Estimated by a model fitted to DFT

I4/mmm WSi2(101)/Cmcm SnSe(010) stack
functional: surrogate r2SCAN+rVV10
remark: this method failed a lab check: work of separation
W_sep: 0.84 J/m^2

Pm-3n Mo3Si(100)/Fm-3m ThO2(111) stack
functional: surrogate r2SCAN+rVV10
remark: this method failed a lab check: work of separation
W_sep: 1.23 J/m^2

Pm-3m HoHg(110) on R-3c Ni3C(01-12)
functional: surrogate r2SCAN+rVV10
W_sep: 3.42 J/m^2

4H SiC(10-10)/Imma BaPbO3(110) stack
functional: surrogate r2SCAN+rVV10
W_sep: 2.84 J/m^2

Fm-3m HoS(100)/F-43m Li2AgSb(110) stack
functional: surrogate r2SCAN+rVV10
remark: this method failed a lab check: work of separation
W_sep: 0.99 J/m^2

In(101) on top of NbB(111)
functional: surrogate r2SCAN+rVV10
remark: this method has passed no lab check, and failed one on pairs that react
W_sep: 2.33 J/m^2

Pa-3 PdAs2(100)/Imm2 Cu2GeTe3(010) stack
functional: surrogate r2SCAN+rVV10
W_sep: 0.76 J/m^2

P213 CoSi(100) on Pm-3m ZrIr3(100)
functional: surrogate r2SCAN+rVV10
W_sep: 4.63 J/m^2

Fm-3m LuN(100)/P4mm BaTiO3(110) stack
functional: surrogate r2SCAN+rVV10
W_sep: 1.22 J/m^2

P-3m1 Cs2PtC2(11-20)/Pnma SrGd2O4(001) stack
functional: surrogate r2SCAN+rVV10
W_sep: 1.11 J/m^2

Pmc21 AlInN2(010) [wurtzite (10-10)] on Cmc21 SrBi2Ta2O9(110)
functional: surrogate r2SCAN+rVV10
W_sep: 1.48 J/m^2

P42/mnm RuO2(101) on I4/mcm W5Si3(110)
functional: surrogate r2SCAN+rVV10
W_sep: 3.68 J/m^2